Estimates for ideal, clean interfaces

When Ti3AlC(110) covered by Au(110) is calculated with ML-estimated r2SCAN+rVV10, the work of separation is 5.1 J/m². We ran ML-estimated r2SCAN+rVV10 on AlB2-type YSi2(10-10) covered by V3Si(110) and found that its work of separation is 4.8 J/m². When the K(110)–Ga-terminated Ti2GaC(0001) interface is calculated with ML-estimated r2SCAN+rVV10 (remark: this method has passed no lab check, and failed one on pairs that react), the work of separation is 0.9 J/m². We ran ML-estimated r2SCAN+rVV10 on cubic ZrO2(111) covered by BaMg2Sb2(0001) and found that its work of separation is 0.8 J/m². When Ti3O(10-10) covered by CrB(010) is calculated with ML-estimated r2SCAN+rVV10, the work of separation is 4.2 J/m². When In(001) covered by LaRh2(100) is calculated with ML-estimated r2SCAN+rVV10, the work of separation is 2.6 J/m². We ran ML-estimated r2SCAN+rVV10 on GdAlO3(110) covered by FePt(101) (remark: this method failed a lab check: work of separation) and found that its work of separation is 1.2 J/m². When I41md NbP(001) on Fd-3m SrPd2(111) is calculated with ML-estimated r2SCAN+rVV10, the work of separation is 2.3 J/m². We ran ML-estimated r2SCAN+rVV10 on NiB(010) covered by Nb3B4(001) and found that its work of separation is 4.3 J/m². When ThSe(100) covered by Ti4O5(001) is calculated with ML-estimated r2SCAN+rVV10, the work of separation is 1.1 J/m². We ran ML-estimated r2SCAN+rVV10 on I4/mcm CuAl2(211) on I4/mcm SrS2(112) (remark: this method failed a lab check: work of separation) and found that its work of separation is 1.1 J/m². When RbF(100) covered by PtSb(10-10) is calculated with ML-estimated r2SCAN+rVV10 (remark: this method failed a lab check: work of separation), the work of separation is 0.2 J/m². We ran ML-estimated r2SCAN+rVV10 on Lu2Si2O7(110) covered by GaP(100) and found that its work of separation is 1 J/m². When Ge(110) covered by Al(111) is calculated with ML-estimated r2SCAN+rVV10 (remark: this method failed a lab check: work of separation), the work of separation is 1.6 J/m². When Pm-3m Ba3SnO(100) on P63/mmc BaAgP(10-10) is calculated with ML-estimated r2SCAN+rVV10 (remark: this method failed a lab check: work of separation), the work of separation is 1 J/m². When CuRhO2(10-11) covered by Ba2CaWO6(001) is calculated with ML-estimated r2SCAN+rVV10, the work of separation is 1.2 J/m².